compound; symmetry; system; theory; remark; result
Rb2TcBr5Cl; #107; -; ML-r2SCAN+rVV10; -; hole mass 1.9 m_e
FrCsNb2P4(111) surface; #227; -; ML-DFT (r2SCAN); -; ionization energy 3.2 eV
BaCaHfMgS5; Ama2; Rh on S's site, in the growth that favours it most; ML-r2SCAN+rVV10 with HSE06 band edges; further charges may be stable; formation energy with Fermi level in mid gap 2.2 eV
SnO monolayer contacted by Ti(0001); -; -; ML-r2SCAN+rVV10; -; unrelaxed work of separation 1.7 J/m²
BaxPb1−xSnO3 (x = 0.5)/NaSbO3 heterojunction, (001) orientation, at the in-plane lattice constant of NdGaO3; -; -; an ML model of a dielectric-dependent hybrid+SOC; this method failed a lab check; electron barrier from the first layer into the second -0.8 eV
OPd2Rh3(11-20) surface; #191; -; an ML model of the study of adsorption in HSE06 (starting from r2SCAN's structures); -; adsorption energy of H by HSE06 -0.9 eV
Zn2InHgO4; #164; -; ML-DFT (r2SCAN); -; electronic permittivity 5.5
ZnxCd1−xSe (x = 0.0625)/In0.125Al0.375Ga0.5Sb heterojunction, (001) orientation, at the in-plane lattice constant of GaSb; -; -; ML-HSE06+SOC; this method failed a lab check; electron barrier from the first layer into the second 1.0 eV